an ML model of a dielectric-dependent hybrid with spin–orbit coupling gives a strontium zirconate/potassium tantalate heterostructure (substrate: SrTiO$_{3}$(001)) (remark: this method failed a lab check) a band offset VBM(first layer) − VBM(second layer) of -0.10 eV. an ML model of a dielectric-dependent hybrid with spin–orbit coupling predicts that PbHf0.5Ti0.5O3/AgSbO3 on BaSn0.5Ti0.5O3(001) (remark: this method failed a lab check) has a band offset VBM(first layer) − VBM(second layer) of 0.28 eV. an ML model of a dielectric-dependent hybrid with spin–orbit coupling gives a La$_{0.5}$Bi$_{0.5}$ScO$_{3}$/lanthanum scandate heterostructure (substrate: La$_{0.5}$Y$_{0.5}$Sc$_{0.75}$Lu$_{0.25}$O$_{3}$(001)) (remark: this method failed a lab check) a band offset VBM(first layer) − VBM(second layer) of 0.76 eV. an ML model of a dielectric-dependent hybrid with spin–orbit coupling gives a La$_{0.5}$Y$_{0.5}$Ga$_{0.25}$Sc$_{0.75}$O$_{3}$/strontium titanate heterostructure (substrate: AgNbO$_{3}$(001)) (remark: this method failed a lab check) a band offset VBM(first layer) − VBM(second layer) of -0.29 eV. an ML model of a dielectric-dependent hybrid with spin–orbit coupling gives a Ba$_{0.5}$Pb$_{0.5}$Sn$_{0.5}$Ti$_{0.5}$O$_{3}$/calcium stannate heterostructure (substrate: SrTiO$_{3}$(001)) (remark: this method failed a lab check) a band offset VBM(first layer) − VBM(second layer) of 1.22 eV. an ML model of a dielectric-dependent hybrid with spin–orbit coupling predicts that a β-Ga$_{2}$O$_{3}$/β-(Al$_{0.75}$In$_{0.25}$)$_{2}$O$_{3}$ heterostructure (substrate: β-AlIn$_{0.5}$Ga$_{0.5}$O$_{3}$(001)) (remark: this method failed a lab check) has a band offset VBM(first layer) − VBM(second layer) of 0.33 eV. an ML model of a dielectric-dependent hybrid with spin–orbit coupling predicts that a SrZr$_{0.25}$Hf$_{0.75}$O$_{3}$/Ba$_{0.5}$Pb$_{0.5}$TiO$_{3}$ heterostructure (substrate: CaSn$_{0.25}$Ti$_{0.75}$O$_{3}$(001)) (remark: this method failed a lab check) has a band offset VBM(first layer) − VBM(second layer) of -1.53 eV. an ML model of a dielectric-dependent hybrid with spin–orbit coupling gives a β-Al$_{0.25}$In$_{0.25}$Ga$_{1.5}$O$_{3}$/β-Al$_{1.5}$In$_{0.25}$Ga$_{0.25}$O$_{3}$ heterostructure (substrate: β-Al$_{0.75}$Ga$_{1.25}$O$_{3}$(001)) (remark: this method failed a lab check) a band offset VBM(first layer) − VBM(second layer) of 0.32 eV. an ML model of a dielectric-dependent hybrid with spin–orbit coupling predicts that a LaAl$_{0.25}$Y$_{0.75}$O$_{3}$/sodium niobate heterostructure (substrate: LaAl$_{0.25}$Sc$_{0.75}$O$_{3}$(001)) (remark: this method failed a lab check) has a band offset VBM(first layer) − VBM(second layer) of -0.14 eV. an ML model of a dielectric-dependent hybrid with spin–orbit coupling gives a K$_{0.5}$Ag$_{0.5}$TaO$_{3}$/calcium hafnate heterostructure (substrate: KTaO$_{3}$(001)) (remark: this method failed a lab check) a band offset VBM(first layer) − VBM(second layer) of 0.53 eV. an ML model of a dielectric-dependent hybrid with spin–orbit coupling gives BaTiO3/K0.5Ag0.5Ta0.5Nb0.5O3 on AgNbO3(001) (remark: this method failed a lab check) a band offset VBM(first layer) − VBM(second layer) of 0.02 eV. an ML model of a dielectric-dependent hybrid with spin–orbit coupling gives Ca0.5Pb0.5SnO3/AgNbO3 on KTa0.5Sb0.5O3(001) (remark: this method failed a lab check) a band offset VBM(first layer) − VBM(second layer) of -0.02 eV.